Rough figures, taken from calculations and perturbed at random.

In the case of the (C_{Ge}–S_{Ge}) defect complex in diamond-cubic Ge, the binding energy (positive if they attract) (C_Ge(0) + S_Ge(0) → C_Ge–S_Ge(0)) from approximate r2SCAN meta-GGA is 0.40 eV.
In approximate PBE0, the binding energy (positive if they attract) (Mg_Al(-1) + Si_Al(+1) → Mg_Al–Si_Al(0)) associated with Mg on Al's site next to Si on Al's site in α-Al2O3 (R-3c) is about 0.60 eV.
What does approximate PBE0 give for the binding energy (positive if they attract) (Sr_Hf(-2) + W_Hf(+2) → Sr_Hf–W_Hf(0)) of the (Sr_{Hf}–W_{Hf}) defect complex in monoclinic HfO2 (#14)? about 0.9 eV.
Modelling the (Au_{Si}–Fe_{i}) defect complex in c-Si with approximate r2SCAN meta-GGA, one finds that the binding energy (positive if they attract) (Au_Si(0) + Fe_i(+1) → Au_Si–Fe_i(+1)) is 1.09 eV.
What does approximate HSE06 hybrid DFT give for the binding energy (positive if they attract) (Sn_Si(0) + Cl_i(+1) → Sn_Si–Cl_i(+1)) of the (Sn_{Si}–Cl_{i}) defect complex in diamond cubic Si (remark: Sn_Si–Cl_i(+1) is lower with its parts further apart)? -0.04 eV.
The approximate r2SCAN meta-GGA binding energy (positive if they attract) (Bi_Ge(+1) + P_Ge(+1) → Bi_Ge–P_Ge(+2)) for the (Bi_{Ge}–P_{Ge}) defect complex in diamond-cubic Ge is -0.22 eV.
For the (La_{Hf}–Sc_{Hf}) defect complex in polar orthorhombic HfO2 (#29), the approximate r2SCAN meta-GGA binding energy (positive if they attract) (La_Hf(-1) + Sc_Hf(-1) → La_Hf–Sc_Hf(-2)) is about 0.00 eV.
The approximate HSE06 hybrid DFT data give the binding energy (positive if they attract) (Fermi level at mid-gap) for F on O's site next to N on O's site in rutile SnO2 (P42/mnm) as 0.40 eV.
Method: approximate r2SCAN meta-GGA; property: binding energy (positive if they attract) (La_Hf(+1) + Sc_Hf(0) → La_Hf–Sc_Hf(+1)); structure: La on Hf's site next to Sc on Hf's site in HfO2 (Pca21) (remark: the host may rearrange around La_Hf–Sc_Hf(+1); the host may rearrange around La_Hf(+1)); value: 0.46 eV.
